Values estimated by a neural network for known or invented materials (not calculations)

ML-r²SCAN+rVV10 run on Si0.53Al0.34Zn0.13Ox glass (remark: a learned potential made the glass) finished: E-modulus = 82 GPa